1. LiCaF3 (Pm-3m), at 300 K: ML-r²SCAN thermal diffusivity α (lattice only) 1.31 mm²/s
2. Nd3Bi9PtO20 (P3), at 300 K: ML-r2SCAN+U thermal diffusivity α (lattice only) 0.47 mm²/s
3. Li6NiB4O10 (P-1), at 300 K: ML-r²SCAN thermal diffusivity α (lattice only) 1.57 mm²/s
4. monoclinic RbB3O5 (rubidium triborate) (C2/c), 300 K: ML-r²SCAN thermal diffusivity α (lattice only) 1.54 mm²/s
5. AuInTeS (C2), at 300 K: ML-r²SCAN thermal diffusivity α (lattice only) 1.02 mm²/s
6. BaMg14NiO16 (Pmmm), at 300 K: ML-r2SCAN+U thermal diffusivity α (lattice only) 1.79 mm²/s
7. trigonal ordered Mg0.2Zn0.8O (P3m1), 300 K: ML-r²SCAN thermal diffusivity α (lattice only) 10.9 mm²/s
8. tetragonal Ag2MgSnSe4 (I-4), 300 K: ML-r2SCAN+rVV10 thermal diffusivity α (lattice only) 0.330 mm²/s
9. orthorhombic BiZnGaS4 (Imma), 300 K: ML-r²SCAN thermal diffusivity α (lattice only) 1.35 mm²/s
10. triclinic MgAl2In2NiO8 (P-1), 300 K: ML-r²SCAN thermal diffusivity α (lattice only) 5.5 mm²/s
11. tetragonal AgHoS2 (I-42d), 300 K: ML-r²SCAN thermal diffusivity α (lattice only) 0.53 mm²/s
12. tetragonal ErPm2O4Br (P4/mmm), 300 K: ML-r²SCAN thermal diffusivity α (lattice only) 2.93 mm²/s